A machine-learned model estimated all of the following values to approximate the stated functional; they are not calculations or measurements. Some random noise has been added.

ML-predicted HSE06 predicts the pairing energy for neutral pair from neutral constituents (isolated defects minus complex) for a vacancy of Si next to Zn on Si's site in zinc-blende SiGe (F-43m, an ordered alloy) to be 1.1 eV.
The binding energy (positive if they attract) (between neutral defects) obtained with ML-predicted HSE06 for a defect pair of substitutional F and a vanadium interstitial defect in Si-I is 2.7 eV.
Property: pairing energy for neutral pair from neutral constituents (positive if bound); system: Ga on Ge's site next to Ta on Ge's site in diamond-cubic Ge (Fd-3m); ML-predicted HSE06 value: 0.9 eV.
The ML-predicted HSE06 binding energy (positive if they attract) (between neutral defects) for the (Cd_Si–Fe_Si) defect complex in silicon-I is about -0.1 eV.
